# Predictions of a model fitted to DFT

compound, symmetry, case, theory, remark, result
La3Tm2O2, #12, -, ML-r²SCAN+rVV10, 4f levels left out, predicted band gap 0.00 eV
amorphous Zr57Li26Mo17 oxide, -, -, ML-r2SCAN meta-GGA, a learned potential made the glass, static dielectric constant 19.6
Pd, Fm-3m, dilute Cu solute, ML-r2SCAN meta-GGA, -, heat of solution from its element -0.19 eV
ZrSiGeN4, #4, -, ML-r2SCAN meta-GGA, -, electronic permittivity 5.78
MnCu2Al–AlGaN2(10-10) interface, -, -, ML-r²SCAN with HSE06 band edges, this method failed a lab check, electron barrier 1.90 eV
"interface between PbPt and a-Al2O3, with 2 interfacial O atoms per nm²", -, -, ML-r2SCAN meta-GGA, a learned potential made the glass; this method failed a lab check, effective work function 4.78 eV
SrB6S12, P-421m, -, ML-r2SCAN meta-GGA, -, bulk modulus 36.8 GPa
ZrSnN2, R3m, -, "ML-r²SCAN, quasi-harmonic to first order", -, mean linear thermal expansion at 300 K by r2SCAN 8.6 10⁻⁶/K
NiSn2Se2F2, P-4m2, -, ML-r2SCAN meta-GGA, -, plasma frequency 2.46 eV
P63/mmc Zr(0001) on Pnma YScO3(100), -, -, ML-r²SCAN+rVV10, this method failed a lab check, work of separation 2.15 J/m²
BaBPO5, P3221, "(11-20) surface, from the bulk band edges", ML-r2SCAN meta-GGA, -, ionization potential 7.17 eV
pentafluorophenylsilver, #63, "F-site S, under the most favorable growth conditions for the defect", ML-r²SCAN+rVV10 with HSE06 band edges, further charges may be stable, formation energy with Fermi level in mid gap 0.72 eV